Properties predicted by machine learning for real and hypothetical materials.

ML-r2SCAN with HSE06's shift gives amorphous Zr49Nb36Al9Fe6 oxide (remark: a learned potential made the glass; this method failed a lab check) an estimated optical gap E_opt from Tauc extrapolation of 4.3 eV.
ML-r2SCAN with HSE06's shift gives a-In0.14Ni0.1Ge0.08Se0.68 (remark: a learned potential made the glass; this method failed a lab check) an estimated optical gap E_opt from Tauc extrapolation of 1.4 eV.